Machine-learning estimates, not calculations

ML-estimated HSE06 gives Mg on the Hf site paired with an extra, interstitial Fe atom in monoclinic HfO2 (space group P21/c) a binding energy (positive if they attract) (Mg_Hf(-2) + Fe_i(+1) → Mg_Hf–Fe_i(-1)) of 1.23 eV.
ML-estimated HSE06 predicts that In occupying one La site and Mg at a site normally held by La side by side in A-type La2O3 has a binding energy (positive if they attract) (between neutral defects) of 0.23 eV.